Approximate values: calculated results with some random noise added.

For a system consisting of the C–C complex (CO–CO) in ordered Hf0.5Zr0.5O2 (#7, long-range-ordered alloy) (remark: a level of C_O–C_O may be missing), the approximate HSE06 hybrid DFT metastable transition level above valence band (+3/+2) is about 1.14 eV.
Modelling interstitial vanadium diffusion in corundum Al2O3 (q = +2, unpaired electrons: 3) with approximate r2SCAN meta-GGA, one finds that the upper bound on the migration barrier (in all three dimensions) is 4.00 eV.
Approximate HSE06 hybrid DFT predicts the metastable transition level below conduction band (+5/+4) for the C–H complex (C_{O}–H_{i}) in bixbyite In2O3 (remark: the host may rearrange around C_O–H_i(+5); C_O–H_i(+5) may not be converged) to be 0.94 eV.
For the Cl–F complex (ClO–FO) in baddeleyite (ZrO2), the approximate HSE06 hybrid DFT transition level below conduction band (+2/+1) is 0.94 eV.
The transition level above valence band (+6/+2) obtained with approximate r2SCAN meta-GGA for the N–vacancy complex (NO–VO) in rutile SnO2 (#136) (remark: N_O–v_O(+6) may not be converged; the host may rearrange around N_O–v_O(+6)) is -1.2 eV.
System: the Si0.5Ge0.5/Ge(001) heterojunction with an interfacial Ge or Si atom replaced by Mg (impurity sheet density 1.55×10¹⁴ cm⁻²) (remark: the alloy is an ordered stand-in); functional: approximate HSE06 hybrid DFT; segregation energy (from the interior of Si0.5Ge0.5): -0.4 eV.
What does approximate r2SCAN meta-GGA give for the segregation energy (from the interior of Si0.5Ge0.5) of tin substituted for germanium or silicon at the interface of Si0.5Ge0.5 grown on Si(111) (impurity sheet density 1.95×10¹⁴ cm⁻²) (remark: the alloy is an ordered stand-in)? about -0.07 eV.
Turning to hexagonal WSe2 (0001)/tetragonal BaTiO3 (100), the approximate r²SCAN+rVV10 with HSE06 band edges valence offset (film less substrate) amounts to about 1.67 eV.
Based on approximate r²SCAN with hybrid band edges, the hole barrier for the a-Nd0.6Sc0.4O1.29N0.14/1L-WSe2 interface (remark: a learned potential made the glass; this method failed its lab check; 4f levels left out) is estimated at about -0.41 eV.
Approximate HSE06 hybrid DFT segregation energy (from the interior of In0.5Ga0.5P) for B in place of Ga or In at the interface of In0.5Ga0.5P on GaAs(001) (1.56×10¹⁴ per cm²): -0.04 eV.
System: H_i at the In0.5Al0.5P/In0.5Ga0.5P(001) heterointerface (impurity sheet density 1.55×10¹⁴ cm⁻²); functional: approximate HSE06 hybrid DFT; shift of the band offsets (In0.5Al0.5P less In0.5Ga0.5P): about -0.01 eV.
